Machine-learning estimates, not calculations

When Na on Hf's site next to W on Hf's site in monoclinic HfO2 (space group P21/c) is calculated with ML-predicted HSE06 (remark: shallow levels aren't counted), the ε(+2/+1) − E_V is 0.44 eV.

We ran ML-estimated HSE06 on bromine substituting for nitrogen next to iodine substituting for nitrogen in BN (space group F-43m) and found that its binding energy for E_F pinned at the valence band's top is -2.18 eV.

We ran ML-predicted HSE06 on a C_O substitution paired with a Be interstitial in monoclinic ZrO2 (space group P21/c) (remark: shallow levels aren't counted) and found that its ε(+6/0) referenced to the valence band edge is 2.4 eV.

We ran ML-HSE06 on the Na_Ga-O_i complex in monoclinic Ga2O3 and found that its equilibrium binding energy at the conduction band's bottom is -0.67 eV.

When an Ag atom occupying a Ga site paired with a F_N substitution in wurtzite GaN is calculated with ML-predicted HSE06, the binding energy in the neutral charge state is 5.73 eV.

We ran ML-r2SCAN on As migration by the interstitial mechanism in SiC (space group F-43m) (3C, charge 0) and found that its migration enthalpy is 1.79 eV.

We ran ML-HSE06 on Al on O's site next to Ni on Al's site in θ-Al2O3 (remark: shallow levels aren't counted) and found that its ε(-1/-2) above the valence band maximum is 5.31 eV.

We ran ML-estimated HSE06 on the Si_Zn-Fe_i complex in wurtzite ZnO and found that its binding energy (positive if they attract) (between neutral defects) is -0.15 eV.

We ran ML-estimated r2SCAN on Be migration by the interstitial mechanism in C (space group Fd-3m) (diamond-cubic, charge +2) and found that its migration energy is 1.59 eV.

When the 1NN complex of one Li atom in place of a host Zr atom with one Li atom in an interstitial position in HfZrO4 (space group Pc) (an ordered alloy) is calculated with ML-HSE06, the fixed-charge binding energy for Li_Zr(-1) + Li_i(+1) → Li_Zr–Li_i(0) is 1.05 eV.

When calcium substituting for aluminum paired with phosphorus at an aluminum site in wurtzite AlN is calculated with ML-HSE06, the neutral-state association energy is 3.55 eV.

When substitutional Ti on the Mo site next to Y on the Mo sublattice in 2H-MoS2 is calculated with surrogate HSE06, the binding energy (positive if they attract) (between neutral defects) is 0.39 eV.

When the C_Mg-Fe_Mg complex in rock-salt MgO is calculated with surrogate HSE06 (remark: shallow levels aren't counted), the -2/-3 charge-state transition energy above the VBM is 6.1 eV.

When the Cu interstitial paired with the Cu interstitial at nearest-neighbour distance in silicon is calculated with estimated HSE06, the binding energy of the 0 complex is 0.63 eV.

We ran estimated HSE06 on Be on La's site next to Si on La's site in hexagonal La2O3 and found that its charge-conserving binding energy for Be_La(-3) + Si_La(-1) → Be_La–Si_La(-4) is 0.51 eV.

When F on O's site next to interstitial Li in alpha-quartz SiO2 (space group P3221) is calculated with ML-predicted HSE06 (remark: shallow levels aren't counted), the thermodynamic charge transition level (+2/0) from the valence band is 3.75 eV.